Estimates for ideal, clean interfaces

P4/mbm Nb3Si2(110) on P6/mmm La10Si8O3(10-10) by ML-estimated r2SCAN+rVV10 → work of separation 2.98 J/m²
Fm-3m ThN(100) grown on Pnma Ni3B(011) by ML-estimated r2SCAN+rVV10 → work of separation 3.32 J/m²
P6/mmm NbAu2(11-20) grown on P-3m1 MgBr2(0001) by ML-estimated r2SCAN+rVV10 (remark: this method failed a lab check: work of separation) → work of separation 0.4 J/m²
Fddd TiGe2(111) on P4/mmm FePt(001) by ML-estimated r2SCAN+rVV10 → work of separation 3.6 J/m²
R-3c Ti2O3(0001) grown on P6_3/mmc Co(0001) by ML-estimated r2SCAN+rVV10 → work of separation 2.79 J/m²
C2/m CuAl(10-1) on P-3m1 Sc2C(01-11) by ML-estimated r2SCAN+rVV10 → work of separation 2.52 J/m²
Pnma HfSi(001) grown on Pnma Cr3C2(001) by ML-estimated r2SCAN+rVV10 → work of separation 3.77 J/m²
P63/mmc Os(0001) on P63/mcm Ti5Si3(0001) by ML-estimated r2SCAN+rVV10 → work of separation 5.43 J/m²
CuZn(110) bonded to V-ended V3Si(111) (A15 structure) by ML-estimated r2SCAN+rVV10 (remark: this method has passed no lab check, and failed one on pairs that react) → work of separation 3.61 J/m²
Fm-3m NbN(100) on Fd-3m C(111) by ML-estimated r2SCAN+rVV10 (remark: this method failed a lab check: work of separation) → work of separation 4.96 J/m²
P6_3/mmc NiAs(10-10) grown on Fm-3m HfC(100) by ML-estimated r2SCAN+rVV10 → work of separation 1.31 J/m²
Im-3m W(110) grown on Fm-3m K2PdCl6(111) by ML-estimated r2SCAN+rVV10 (remark: this method failed a lab check: work of separation) → work of separation 1.77 J/m²
P-6m2 ZrTe(11-20) grown on R-3m RbDyS2(11-20) by ML-estimated r2SCAN+rVV10 (remark: this method failed a lab check: work of separation) → work of separation 0.96 J/m²
P4/mmm CoPt(001) grown on P-6m2 NbN(10-11) by ML-estimated r2SCAN+rVV10 → work of separation 4.08 J/m²
Pm-3n Mo3Si(110) grown on P2/c MgWO4(010) by ML-estimated r2SCAN+rVV10 (remark: this method failed a lab check: work of separation) → work of separation 1.43 J/m²
Cmce KO(110) grown on Pnma SrSnO3(001) by ML-estimated r2SCAN+rVV10 → work of separation 0.87 J/m²